Estimates, from a fitted model

For each compound: ML-estimated T_m [kelvin]; ML-estimated thermal conductivity [W/(cm K)]; ML-estimated Debye temperature [K]
Fe1.192Ni1.788Sn, 1300 0.236 290
FePd₂, 1600 0.70 320
AlGeLiSe₃, 930 0.0120 230
NiO₂, 1300 0.61 470
ordered Mg₀.₅Zn₀.₅, 830 0.68 350
TeS, 590 0.0191 170
NaIBr₆, 480 0.0053 120
Cs3K3Tb2Cl12, 1100 0.0075 170
Si₀.₉Rh₀.₁, 1200 0.144 540
CoGeN₂, 1600 0.264 560
NaGa₂SnSb₂P, 850 0.0150 210
Rb₂TeBr₄, 680 0.00423 120
CaIn₃, 980 0.53 200
HfO(SO₄), 1600 0.055 400
Cs₂KSb, 840 0.0053 120
ScMnAlSe₄, 1400 0.0200 240
La₁.₄Hf₀.₆C₂.₉₄₉, 2300 0.053 380
K2H5Br7, 360 0.0097 150
Ni0.8Zn0.2, 1400 0.65 420
K3Li2Dy2Mg3F17, 1100 0.0174 400
KCdClF₆, 530 0.0083 190
LuGa13 (Fm-3c), 650 0.289 270
BiSH, 640 0.0148 170
TmRh₂Sn₂, 1700 0.195 260
RbGaTe2, 1000 0.0116 150
Rb₂Tc₂CO₉, 770 0.0149 220
Br4Ru (P21/c), 450 0.0132 130
Sc₅Bi₃, 2000 0.0211 240
Cu9As, 1200 0.50 300
Ga₇S₁₀, 1400 0.0288 310
NaEu₂Ag₃Se₅, 1200 0.0070 180
Gd₂O₂(SeO₄), 1900 0.0310 370